ordered AgCd₀.₅Zn₁.₅GaSe₄ in P4̄, no. 81, temperature: 300 / ML-r²SCAN+rVV10 / isotope-pure κph at room temperature, averaged over directions (BTE, r2SCAN): 1.9 W/m·K
CaHfCl₆ (calcium hafnium chloride) in P3̄1c, no. 163, calculated at 300 K / ML-r²SCAN+rVV10 / isotope-pure lattice thermal conductivity (LTC): 0.9 W/m·K
Na2BPbSn4 in Cc / ML-r2SCAN / isotope-pure κph at room temperature, averaged over directions (BTE, r2SCAN): 0.7 W/m·K
BeCdTe₂ (beryllium cadmium telluride) in I4̄2d, no. 122, temperature: 300 / ML-r2SCAN / isotope-pure κph at room temperature, averaged over directions (BTE, r2SCAN): 7 W/m·K